Surrogate-model predictions

HfO2 in Pca21, Nb-on-Hf substitution directly beside P substituting for Hf | ML-HSE06 | complex binding energy for total charge -1: 0.34 eV
alpha-quartz SiO2 in P3221, Al on Si's site next to interstitial O | ML-estimated HSE06 | binding energy for all-neutral constituents: 1.67 eV
beta-Si3N4, C_Si-Zr_Si complex | surrogate HSE06 | binding energy associated with C_Si(-2) + Zr_Si(0) → C_Si–Zr_Si(-2): 1.83 eV
Si-I, Pd on Si's site next to Zn on Si's site | ML-HSE06 | charge-conserving binding energy for Pd_Si(0) + Zn_Si(-1) → Pd_Si–Zn_Si(-1): 1.36 eV
germanium, Si-on-Ge substitution in the first coordination shell of Mo on the Ge sublattice | ML-HSE06 | pair binding energy at total charge +2: -0.1 eV
crystalline InGaZnO4, with Ga and Zn ordered in rows, complex of P substituting for Zn and Zr in place of one Zn atom | surrogate HSE06 | binding energy (positive if they attract) (P_Zn(+1) + Zr_Zn(+2) → P_Zn–Zr_Zn(+3)): -0.21 eV
wurtzite AlN in P63mc, Ca on Al's site next to Se on N's site | ML-predicted HSE06 | binding energy evaluated at the valence band's top: 1.7 eV
α-Al2O3, Cu at an Al site next to Fe at an Al site | ML-estimated HSE06 | binding energy (positive if they attract) (Cu_Al(-2) + Fe_Al(0) → Cu_Al–Fe_Al(-2)): 0.36 eV
zinc-blende InP, Ga on P's site next to Li on In's site | surrogate HSE06 | stabilization energy of the pair in Ga_P(+1) + Li_In(-1) → Ga_P–Li_In(0): 1.81 eV
α-SnO in P4/nmm, Y_Sn-C_i pair | surrogate HSE06 | binding energy (positive if they attract) (Y_Sn(+1) + C_i(+2) → Y_Sn–C_i(+3)): -0.18 eV
β-Ga2O3, nearest-neighbour configuration of substitutional Ti on the Ga site and substitutional Se on the O site | ML-HSE06 | defect-pair binding energy for Se_O(0) + Ti_Ga(+1) → Se_O–Ti_Ga(+1): -0.17 eV
HfZrO4 in Pc, Fe on Hf's site next to interstitial Cu, an ordered alloy | ML-HSE06 | binding energy (positive if they attract) (Fe_Hf(-1) + Cu_i(+1) → Fe_Hf–Cu_i(0)): 0.73 eV